At the ML-DFT-r2SCAN level, Ga6 Nb1 Si4 Zn5 in R3m shows an estimated energy band gap of 0.00 eV.